Estimates, from a fitted model

ML-estimated band gap [eV]:
Ba<sub>4</sub>Te<sub>7</sub> is 1.3
BaGa4Se5.6Te1.4 is 2.4
Li<sub>1.6</sub>K<sub>0.4</sub>O<sub>2</sub> (P-62m) is 3.0
GaSb<sub>0.31</sub>P<sub>0.69</sub> is 1.7
K<sub>0.97</sub>Cs<sub>0.03</sub>O is 3.2
Mg<sub>5.88</sub>Ni<sub>0.12</sub>Ge<sub>6</sub>O<sub>24</sub>H<sub>12</sub> is 5.3
Co<sub>0.71</sub>Mn<sub>0.29</sub>Fe<sub>2</sub>O<sub>4</sub> is 1.5
La<sub>4</sub>GaSbS<sub>9</sub> is 2.3
Ba<sub>6</sub>Al<sub>2</sub>Te<sub>4</sub>O<sub>17</sub> is 3.8
Ba<sub>0.97</sub>Cd<sub>0.03</sub>HgSe<sub>2</sub> is 1.6
Eu<sub>4</sub>NiO<sub>7</sub> is 2.6
RbTaTiO<sub>5</sub> is 3.4
Li<sub>2</sub>EuGeSe<sub>4</sub> (I-42m) is 2.2
Ce<sub>6</sub>WO<sub>12</sub> is 2.7
KNa<sub>3</sub>Pt<sub>2</sub>Cl<sub>11</sub> is 2.0
Cs<sub>2</sub>Na<sub>4</sub>Ag<sub>3</sub>AsO<sub>7</sub> is 2.6
Al<sub>0.1</sub>Cd<sub>0.98</sub>Sb<sub>0.02</sub>Te<sub>0.9</sub> is 1.4
KGd<sub>2</sub>TaS<sub>6</sub> is 1.7
Ni(GeP)<sub>3</sub> is 0.74
Ce0.88La0.12O1.975 (Fm-3m) is 3.2
Bi<sub>12.9</sub>Ho<sub>0.1</sub>O<sub>20</sub> is 2.9
Cd<sub>3</sub>ZnS<sub>2</sub>Cl<sub>4</sub> is 3.3
Se<sub>0.14</sub>Te<sub>0.86</sub> is 0.51
SrBi<sub>2</sub>ZnO<sub>5</sub> is 2.7
K<sub>2</sub>HgSiSe<sub>4</sub> (I-42m) is 2.5
Dy2MgS4 is 3.1
Mg<sub>3</sub>Co<sub>2</sub>Ge<sub>3</sub>As<sub>8</sub> is 0.78
CsLi<sub>2</sub>SbF<sub>6</sub> is 5.5
PdBr is 1.3
CrI<sub>0.6</sub>Cl<sub>0.4</sub>O is 1.8
Ge<sub>3</sub>Bi<sub>4</sub>S<sub>6</sub>O<sub>6</sub> is 2.0
Ba<sub>3</sub>Ta<sub>2</sub>CuO<sub>9</sub> is 2.8